Surrogate-model predictions

[estimated HSE06] α-Al2O3, nearest-neighbour configuration of the Ba-on-Al substitution and a vacancy left by a missing O atom (remark: shallow levels aren't counted): transition level above valence band (+1/0) = 4.52 eV
[ML-HSE06] α-CaF2, nearest-neighbour pair of a single Si atom replacing Ca and the F monovacancy (remark: shallow levels aren't counted): thermodynamic charge transition level (+1/0) from the valence band = 7.35 eV
[surrogate HSE06] monoclinic ZrO2 in P21/c, one Sr atom in place of a host Zr atom as a nearest neighbour of one Mo atom in place of a host Zr atom (remark: shallow levels aren't counted): -1/-2 level relative to the VBM = 3.7 eV
[ML-estimated HSE06] germanium, interstitial Cr next to interstitial O (remark: shallow levels aren't counted): ε(+1/0) referenced to the valence band edge = 0.69 eV
[ML-estimated HSE06] SiGe, ordered as zinc blende (the real alloy is random), nearest-neighbour configuration of a single N interstitial and the B-on-Ge substitution (remark: shallow levels aren't counted): 0/-1 thermodynamic level (from VBM) = 0.65 eV
[estimated HSE06] 4H-SiC, first-neighbour pair formed by the Si interstitial and Hf at a site normally held by Si (remark: shallow levels aren't counted): ε(-1/-2) referenced to the valence band edge = 2.96 eV
[surrogate HSE06] alpha-quartz SiO2 in P3221, first-neighbour pair formed by an extra N atom between lattice sites and one Al atom in place of a host Si atom (remark: shallow levels aren't counted): thermodynamic -1/-2 level above the valence band = 5.25 eV
[surrogate HSE06] wurtzite GaN, nearest-neighbor pair of a H interstitial and interstitial Be (remark: shallow levels aren't counted): transition level above valence band (+3/+1) = 1.44 eV